Rough figures, taken from calculations and perturbed at random.

For C on O's site next to Hf on Ga's site in β-Ga2O3 (C2/m) (remark: the host may rearrange around C_O–Hf_Ga(+3); the host may rearrange around C_O(+2)), the Eb for (C_O-Hf_Ga)••• formed from C_O•• + Hf_Ga• (> 0 is attractive) expected from approximate PBE0 is about -1.2 eV.
With the approximate HSE06 with spin–orbit coupling functional, the energy change on segregation from the bulk for the As_Si defect at film site 5 of Si/a-Ti₀.₅₀Si₀.₅₀ interface sample 4 (coordination environment: 7 Ti, 1 Si) works out to about -0.9 eV.
The value we adopt for the approximate r²SCAN energy of the highest saddle point for an impurity jump of diffusion of gold-site niobium via gold vacancies in fcc Au (#225) is 1.1 eV.
At the approximate r²SCAN with HSE06 band edges level, the Schottky barrier height for holes for AuCu on α-Ga2O3(11-20) (remark: this method failed its lab check) is about 3.7 eV.
According to approximate r²SCAN, the Eb for (Al_Zn-V_O)••• formed from Al_Zn• + V_O•• (> 0 is attractive) for an aluminum dopant on a zinc site complexed with an oxygen vacancy in B4 ZnO equals -0.79 eV.
The Ev(Mo₀.₅W₀.₅Se₂) - Ev(ZrSSe) that approximate r²SCAN+rVV10 with HSE06 band edges assigns to the ZrSSe/Mo₀.₅W₀.₅Se₂ vdW heterojunction (remark: this method failed a lab check: barrier for holes) is about 1.1 eV.
Based on approximate HSE, the Eb for neutral pair from neutral constituents (> 0 is attractive) for an oxygen–tin divacancy in α-SnO (#129) is estimated at about 2.09 eV.
For a carbon dopant on an oxygen site complexed with a lanthanum dopant on an aluminum site in alpha-Al₂O₃ (remark: C_O–La_Al(+4) may not be converged; the host may rearrange around C_O–La_Al(+2); the host may rearrange around C_O–La_Al(+4)), the transition level (4+/2+) below Ec expected from approximate HSE is 6.4 eV.
We consider the Ge(100)–HfMo₂ interface (remark: this method failed its lab check), for which the approximate r²SCAN with HSE06 band edges Schottky barrier height for holes is 0.27 eV.
The predicted energy at the substitutional site in the third Si atomic layer relative to the main interface site for substitutional Mg on the Si site at the GaP/Si(001) interface (1.69×10¹⁴ atoms/cm²), using approximate r²SCAN, is about 1.43 eV.
For a system consisting of a lanthanum dopant on a hafnium site complexed with a nitrogen dopant on an oxygen site in hafnon (HfSiO₄), the approximate HSE Eb for neutral pair from neutral constituents (> 0 is attractive) is about 1.14 eV.
For the LaOCl/PdS₂ vdW heterojunction (remark: this method failed a lab check: barrier for holes), approximate r²SCAN+rVV10 with HSE06 band edges gives the Ev(PdS₂) - Ev(LaOCl) as about 2.06 eV.
The approximate r²SCAN+rVV10 with HSE06 band edges prediction for the Ev(SnSb₂Te₄) - Ev(BiOCl) of BiOCl on SnSb2Te4 (remark: this method failed a lab check: barrier for holes) is 3.2 eV.
